# Neural-network predictions (not simulated directly)

We ran ML-r²SCAN+rVV10 on Ag2CaGeHg3S2Se5 in P2/m and found that its magnetization M is 0.000 μB per atom.
When GaInO2 in R-3m is calculated with ML-r²SCAN+rVV10, the quasi-static Q_LSPR (−ε_1/ε_2) at 633 nm is 0.02.
We ran ML-DFT-r2SCAN on AlAs3Hf2N12Sc17 in Cmc21 and found that its Young's modulus (Y) is 255 GPa.
We ran ML-r²SCAN+U on nickel metavanadate in C2/m (evaluated at temperature T = 300 K) and found that its phonon thermal diffusivity is 1.94 mm²/s.
When Ba8Bi5Lu in I-4 is calculated with ML-r²SCAN+rVV10, the ρ·λ is 110 ×10⁻¹⁶ Ω m².
When Br2Cs3I3Na2 in I4/mmm is calculated with ML-r²SCAN with spin–orbit coupling, the SOC-corrected r2SCAN band gap is 4.13 eV.
We ran ML-DFT-r2SCAN on La2Pt5RhScZn7 in Amm2 and found that its absorptive part ε_2 of the interband dielectric function averaged from 800 to 2500 nm is 43.9.
We ran ML-r²SCAN+U+rVV10 and HSE06 on Ge10H16CoO10 in P-1 and found that its optical birefringence is 0.097.
We ran ML-DFT-r2SCAN on Ni8Rh2Zn in C2/m and found that its RMS Fermi velocity is 2.99 ×10⁵ m/s.
We ran ML-DFT-r2SCAN on Y2IrTaIn4 in Amm2 and found that its imaginary permittivity ε″ at 633 nm is 20.5.
When MoNi6Al in I-42d is calculated with ML-DFT-r2SCAN, the imaginary part of the interband dielectric function at 5 eV is 6.85.
When Co5Se8 in F-43m is calculated with ML-r²SCAN+rVV10, the total DOS at the Fermi energy is 0.347 per eV per atom.